Surrogate-model predictions

compound; method; remark; work of separation W_sep [J/m2]
tetragonal SnO(001) with a tetragonal SrMoO4(001) overlayer; estimated r²SCAN+rVV10; -; 0.46
P42/mnm IrO2(100) on Pnma SnSe(100); estimated r²SCAN+rVV10; this method failed a lab check: work of separation; 1.59
orthorhombic AlGaN2(010) [wurtzite (10-10)] with a tetragonal BPO4(100) overlayer; estimated r²SCAN+rVV10; -; 0.53
orthorhombic IrSi(011) with a face-centered cubic Rh(111) overlayer; estimated r²SCAN+rVV10; -; 3.99
tetragonal ZnGeAs2(110) with a B2 ThTe(110) overlayer; estimated r²SCAN+rVV10; this method failed a lab check: work of separation; 1.71
Ga(010) on VB(101) (CrB structure); estimated r²SCAN+rVV10; this method has passed no lab check, and failed one on pairs that react; 2.89
CrB-type TaB(010) with a cubic VN(100) overlayer; estimated r²SCAN+rVV10; -; 3.5
trigonal La2O2Se(01-11) with a cubic LiCl(100) overlayer; estimated r²SCAN+rVV10; -; 0.44
tetragonal Ba2Nb5O9(001) with a CaCu5-type YCo5(11-21) overlayer; estimated r²SCAN+rVV10; -; 1.79
P63/mmc V2AlC(0001) on Fm-3m Au(100); estimated r²SCAN+rVV10; -; 4.09
TiN(001) on top of NbSi2(11−21); estimated r²SCAN+rVV10; this method has passed no lab check, and failed one on pairs that react; 2.28
orthorhombic ScAlO3(100) with an orthorhombic LaRh(010) overlayer; estimated r²SCAN+rVV10; this method failed a lab check: work of separation; 1.35